Rough figures, taken from calculations and perturbed at random

approximate HSE06 predicts that a Mg_Si substitution next to P in place of one Si atom in beta-Si3N4 (P63/m) has a binding energy of the 0 complex of 0.99 eV.